Calculated results with some random noise added

Crystal & Symmetry & System & Theory & Remark & Result \\
\hline
wurtzite aluminum nitride & #186 & Sc incorporated on the Al sublattice next to a native N interstitial (Sc_Al–N_i) & approximate HSE06 & - & transition level above valence band (+2/+1) 0.25 eV \\
bixbyite indium oxide & - & Be incorporated on the In sublattice (BeIn) & approximate HSE06 & - & transition level above valence band (0/-1) 1.33 eV \\
ferroelectric orthorhombic hafnium oxide & - & N incorporated on the O sublattice next to Ti incorporated on the Hf sublattice (NO–TiHf) & approximate HSE06 & - & transition level above valence band (+3/+1) 2.05 eV \\
hafnon (hafnium silicate) & - & B incorporated on the Si sublattice next to P incorporated on the Si sublattice (BSi–PSi) & approximate HSE06 & some electrons of B_Si–P_Si(-4) may be the host's own; B_Si–P_Si(-4) may not be converged & transition level above valence band (-2/-4) 6.79 eV \\
cubic Sc2O3 & Ia-3 & Si on Sc's site next to a vacancy of Sc & approximate HSE06 & the host may rearrange around Si_Sc–v_Sc(+3); the host may rearrange around Si_Sc–v_Sc(+2) & transition level above valence band (+3/+2) 0.4 eV \\
rocksalt magnesium oxide & - & N incorporated on the O sublattice (NO) & approximate HSE06 & - & transition level above valence band (+3/+1) 0.52 eV \\
m-zirconia & - & Ca incorporated on the Zr sublattice next to Ge incorporated on the Zr sublattice (CaZr–GeZr) & approximate HSE06 & - & transition level above valence band (-2/-4) 4.15 eV \\
hexagonal gallium nitride & - & O incorporated on the N sublattice next to a Ga vacancy defect (ON–VGa) & approximate HSE06 & - & transition level above valence band (+1/0) 0.73 eV \\
diamond-cubic germanium & #227 & N-vacancy complex (NGe–VGe) & approximate HSE06 & - & transition level above valence band (0/-1) 0.09 eV \\
α-quartz SiO2 & P3221 & C on O's site next to interstitial F & approximate HSE06 & C_O–F_i(-3) can rearrange into a lower defect; C_O–F_i(-3) may not be converged; C_O–F_i can rearrange into a lower defect & transition level above valence band (-1/-3) 6.2 eV \\
4H-silicon carbide & - & Ti incorporated on the Si sublattice next to an interstitial N atom (Ti_Si–N_i) & approximate HSE06 & Ti_Si–N_i can rearrange into a lower defect & transition level above valence band (0/-1) 1.3 eV \\
rhombohedral lanthanum aluminate & #167 & N incorporated on the O sublattice next to an O vacancy defect (NO–VO) & approximate HSE06 & - & transition level above valence band (+3/+2) 0.97 eV \\
α-alumina & - & C incorporated on the O sublattice next to C incorporated on the O sublattice (CO–CO) & approximate HSE06 & a level of C_O–C_O may be missing & transition level above valence band (-1/-2) 5.03 eV \\
cubic carbon (C) & #227 & substitutional As (AsC) & approximate HSE06 & - & transition level above valence band (+1/0) 5.72 eV \\
rutile SnO2 & P42/mnm & Zn on Sn's site next to Zn on Sn's site & approximate HSE06 & the host may rearrange around Zn_Sn–Zn_Sn(-2) & transition level above valence band (-2/-3) 2.22 eV \\
fluorite calcium fluoride & - & Y incorporated on the Ca sublattice next to an interstitial H atom (Y_Ca–H_i) & approximate HSE06 & the host may rearrange around Y_Ca–H_i(-1) & transition level above valence band (0/-1) 8.92 eV \\
h-boron nitride & #194 & C incorporated on the B sublattice next to a N antisite on the B site (CB–NB) & approximate HSE06 & - & transition level above valence band (+1/0) 2.57 eV \\